Source of all values: a machine-learned model estimating the named method's output, not calculations or measurements. Some random noise has been added.

We report the ML-predicted HSE06 hybrid DFT complex binding energy (energy cost of separating the pair) for neutral defects for a defect pair of a vacancy on the O sublattice and Te on the O site in o-hafnia (#29) as 1.4 eV.
Method: ML-predicted HSE06 hybrid DFT; property: binding energy of the complex (positive = bound) for neutral pair from neutral constituents; structure: the C_O-Crᵢ complex in rutile SnO₂; value: 4.36 eV.
As for the complex formed by a chromium interstitial defect and a palladium interstitial defect (Cr$_{\mathrm{i}}$–Pd$_{\mathrm{i}}$) in β-silicon nitride (P6$_3$/m), the E$_{bind}$ (positive means attraction) for neutral pair from neutral constituents with ML-predicted HSE06 hybrid DFT comes out at 2.11 eV.
ML-predicted HSE06 hybrid DFT predicts the binding energy (positive if they attract) (between neutral defects) for a pair made of tin-site arsenic and tin-site silicon in α-OSn (P4/nmm, no. 129) to be 0.6 eV.
The predicted E_bind (energy released on pairing) for neutral pair from neutral constituents for the Scᵢ–As_O center in wurtzite zinc monoxide, using ML-predicted HSE06 hybrid DFT, is 2.13 eV.
For a ruthenium–aluminum defect pair (Ruᵢ–Alᵢ) in ceria (CeO₂), the binding energy (positive if they attract) (between neutral defects) at the ML-predicted HSE06 hybrid DFT level of theory is about 0.46 eV.
Using ML-predicted HSE06 hybrid DFT, we find that the binding energy (neutral pair from neutral constituents, > 0 is attractive) for interstitial oxygen complexed with an antimony atom occupying an oxygen lattice site in rhombohedral LaAlO3 is 2.97 eV.
Method: ML-predicted HSE06 hybrid DFT; property: binding energy (positive if they attract) (between neutral defects); structure: the Moᵢ-Sb_As complex in cubic BAs (F4̄3m); value: 0.6 eV.
